Estimated by a model fitted to DFT

- ZnTe, I_Te with a neighbouring V_Te carrying total charge +1, zinc-blende: surrogate r2SCAN migration barrier 2 eV
- LaAlO3, mobile interstitial Mn, q = +1, rhombohedral: surrogate r2SCAN activation energy for migration 1.3 eV
- In0.5Ga0.5As, with In and Ga in alternate (001) planes (the real alloy is mostly random), Fe_int with charge 0: estimated HSE06 diffusion barrier 0.28 eV
- wurtzite GaN, Fe_i in the +3 charge state: ML-HSE06 activation energy for migration 1.63 eV
- zircon, ZrSiO4, Ge interstitial, q = 0: ML-estimated r2SCAN migration barrier 0.39 eV
- tetragonal ZrO2, Co(i)^0: ML-r2SCAN activation energy for migration 1.53 eV
- ZnO (P63mc), Re in interstitial configuration carrying total charge 0, wurtzite: ML-HSE06 activation energy for migration 1.12 eV
- zinc-blende CdTe, -2 state of Be on the Cd site paired with a Cd vacancy: ML-r2SCAN diffusion barrier 1.56 eV
- HfO2 (P21/c), Si(i)(-2), monoclinic: estimated HSE06 energy barrier for diffusion (excluding formation) 1.99 eV
- TiO2 (P42/mnm), W atom at an interstitial site, q = +4, rutile: surrogate r2SCAN migration barrier 1.75 eV
- SiC (P63mc), C-site Bi with an adjacent C vacancy in charge state -1, 4H: ML-estimated HSE06 migration barrier 4.95 eV
- Y3Al5O12 (Ia-3d), W migration by the interstitial mechanism, garnet, charge +4: surrogate HSE06 migration enthalpy 1.78 eV
- InP (F-43m), vacancy-mediated Cu diffusion, zinc-blende, on In's site, paired with a vacancy of In, charge -5: ML-predicted r2SCAN migration energy 1.73 eV
- La2O3 (P-3m1), Co migration by the interstitial mechanism, hexagonal, charge -1: estimated HSE06 diffusion barrier 0.78 eV
- BeO, Re_i in charge state +3, wurtzite: ML-estimated r2SCAN kinetic barrier to long-range diffusion 2.45 eV
- Sc2O3, vacancy-mediated Re_Sc (V_Sc partner) carrying total charge -3, bixbyite: surrogate r2SCAN migration enthalpy 2.92 eV
- GaSb, Hf(i) [+1], zinc-blende: ML-predicted HSE06 activation energy for migration 1.82 eV
- Si2N2O (Cmc21), C migration by the interstitial mechanism, orthorhombic, charge +2: surrogate r2SCAN hopping barrier for long-range diffusion 1.46 eV
- Y2O3 (Ia-3), S hopping via vacancies, bixbyite, on O's site, paired with a vacancy of O, charge 0: ML-predicted r2SCAN migration barrier 2.9 eV
- SiO2 (P3221), migration of interstitial Fe, α-quartz, charge 0: ML-predicted HSE06 migration enthalpy 0.27 eV
- hcp Ru, B_Ru with a neighbouring V_Ru: ML-r2SCAN migration enthalpy 1.67 eV
- zinc-blende GaP, 0 state of Be interstitial: estimated HSE06 rate-limiting migration barrier 0.87 eV
- Ge (Fd-3m), interstitial Lu diffusion, diamond-cubic, charge +1: ML-predicted r2SCAN diffusion barrier 1.44 eV
- GaAs (F-43m), O on the As site paired with a As vacancy carrying total charge -2, zinc-blende: surrogate HSE06 energy barrier for diffusion (excluding formation) 2.69 eV